- Bi4Sm3LaSe12 (C2): ML-r2SCAN+rVV10 density 6.87 g/cm³
- GaPd4Sr (Cmmm): ML-r²SCAN elastic constant (C66) 39.4 GPa